None of the values below was calculated or measured; each is a machine-learned estimate of what the named method would yield. Some random noise has been added.

Note that the surrogate HSE06 pairwise binding energy for the Na_i defect with an interstitial Mn atom as its nearest neighbour in litharge-type SnO (remark: all defects neutral) is about -0.3 eV.
For the O_i defect next to Ta at a site normally held by Si in SiC (P63mc), the surrogate HSE06 defect binding energy (pair and separate parts all uncharged, positive means bound) is 2.7 eV.
Surrogate HSE06 | a single Mn interstitial with Zn at a site normally held by Ge as its nearest neighbour in quartz-type GeO2 | complex binding energy (sum of the two neutral formation energies minus that of the neutral pair) | 6.5 eV
The surrogate HSE06 value of the pair binding strength (energy by which the neutral pair lies below its separate neutral constituents) for wurtzite AlN containing one Au atom in an interstitial position and substitutional Cr on the Al site as nearest neighbours is 0.29 eV.
For a system consisting of the Ta_La substitutional defect paired with Bi occupying one O site at nearest-neighbour distance in rhombohedral LaAlO3, the surrogate HSE06 binding energy (neutral pair relative to its separate neutral parts, positive if bound) is 5.70 eV.
Going by surrogate HSE06, the pairwise binding energy for the Sc_Hf substitutional defect as a nearest neighbour of Cr occupying one Hf site in polar orthorhombic HfO2 (remark: all defects neutral) should be about 1.3 eV.
Turning to a complex of the N-on-O substitution and substitutional Mg on the In site at nearest-neighbour separation in In2O3, the surrogate HSE06 neutral complex binding energy amounts to about 0.2 eV.
Result for a pair of adjacent defects in β-Si3N4 comprising the Ge_Si substitutional defect and the B interstitial (remark: all defects neutral), surrogate HSE06 level, defect-defect binding energy: 1.3 eV.
